Output of a DFT surrogate for materials that may not exist.

Crystal & Functional & Interface energy [J/m²] \\
\hline
ZnO(0001) with a NbSi$_{2}$ overlayer & ML-r²SCAN & -0.11 \\